Surrogate-model predictions

ML-predicted r2SCAN+rVV10 gives Fm-3m Co2MnGe(110) on P42/mnm IrO2(100) a work of separation of 3.4 J/m².

ML-predicted r2SCAN+rVV10 gives CaAg(111) on top of LaPb3(110) a work of separation of 1.3 J/m².

ML-predicted r2SCAN+rVV10 gives Mo5Si3(100) on top of Zr3GeO8(001) (remark: this method failed a lab check: work of separation) a work of separation of 1.6 J/m².

ML-predicted r2SCAN+rVV10 gives ScPt(110) on top of BiInO3(100) (remark: this method failed a lab check: work of separation) a work of separation of 2.4 J/m².